formula & space group & functional & estimated E_gap [eV] \\
\hline
BaF6IrLi & P-31c & ML-HSE06 hybrid DFT & 4.80 \\